Surrogate-model predictions for materials that may not exist (not first-principles results).

According to an ML model of a dielectric-dependent hybrid+SOC, the interface of AgTa₀.₇₅Nb₀.₂₅O₃ with PbHfO₃ on NdScO₃(001) (remark: this method failed a lab check) has a conduction band offset (PbHfO₃ relative to AgTa₀.₇₅Nb₀.₂₅O₃) of 0.61 eV. At the ML model of a dielectric-dependent hybrid+SOC level, the interface of β-Al₀.₅In₀.₂₅Ga₁.₂₅O₃ with β-AlIn₀.₂₅Ga₀.₇₅O₃ on β-Al₀.₇₅Ga₁.₂₅O₃(001) (remark: this method failed a lab check) shows a conduction band offset (β-AlIn₀.₂₅Ga₀.₇₅O₃ relative to β-Al₀.₅In₀.₂₅Ga₁.₂₅O₃) of 0.36 eV. At the ML model of a dielectric-dependent hybrid+SOC level, the interface of β-(Al₀.₂₅Ga₀.₇₅)₂O₃ with β-Al₀.₇₅In₀.₅Ga₀.₇₅O₃ on β-Al₀.₂₅In₀.₅Ga₁.₂₅O₃(001) (remark: this method failed a lab check) shows a conduction band offset (β-Al₀.₇₅In₀.₅Ga₀.₇₅O₃ relative to β-Al₀.₅Ga₁.₅O₃) of -0.14 eV. According to an ML model of a dielectric-dependent hybrid+SOC, the interface of KNbO₃ with PbHfO₃ on CaHf₀.₂₅Ti₀.₇₅O₃(001) (remark: this method failed a lab check) has a conduction band offset (PbHfO₃ relative to KNbO₃) of 1.03 eV.